Pt₄Al₂Ti₂LaCa in #75 was studied in ML-r2SCAN, where its Drude plasma energy ħΩ_p equals 2.6 eV. Within ML-r2SCAN+rVV10, amorphous Zn94Al6 oxide (remark: a learned potential made the glass) is found to have a material density of 5.3 g/cc. Zn₄AlTaCa₂SO₉ in #186 was studied in ML-HSE06, where its electronic dielectric constant equals 3.6. NaSbO3/BaTiO3 on KTaO3(001) was studied in an ML model of a dielectric-dependent hybrid with spin–orbit coupling (remark: this method failed a lab check), where its conduction-band offset (BaTiO₃ minus NaSbO₃) equals 1.2 eV. P₃Se₂ in #166 was studied in ML-r2SCAN+rVV10, where its estimated VBM–CBM gap equals 0.0 eV. monolayer MoTe2 on Pt(110) was studied in ML-r2SCAN+rVV10, where its unrelaxed work of separation W_sep equals 1.8 J/m². Within ML-r2SCAN+rVV10 with HSE06 band edges, platinum(111) in contact with yttrium disilicate (111) is found to have an electron barrier height of 3.4 eV. Within ML-r2SCAN, MgTa2O6 in P42/mnm (remark: without LO-TO splitting) is found to have a maximum zone-center phonon frequency (no LO-TO splitting) of 883 cm-1. Within ML-r2SCAN, AlNaSiSe₄ in #113 is found to have an electronic dielectric constant of 4.7. trigonal tellurium(101̄0) on top of orthorhombic zinc chloride (010) was studied in ML-r2SCAN+rVV10 with HSE06 band edges, where its valence-band offset (Te minus ZnCl₂) equals 3.3 eV. Cu₃Co₂La in #191 was studied in ML-r2SCAN, where its resistivity ρ at 300 K equals 31 micro-ohm cm. Mo alloyed with P (T = 600 K) was studied in ML-r2SCAN, where its Gibbs free energy of grain boundary segregation equals -1.8 eV.